crystal, symmetry, system, theory, remark, result
TiN(001) on Li3PO4(110) (lithiophosphate structure), -, -, ML-r2SCAN+rVV10 with HSE06 band edges, -, Schottky barrier Φn 3.07 eV
LiP5, Pna21, C atom occupying a P lattice site, ML-r2SCAN with HSE06 band edges, further charges may be stable, acceptor ionization energy (−/0) 0.57 eV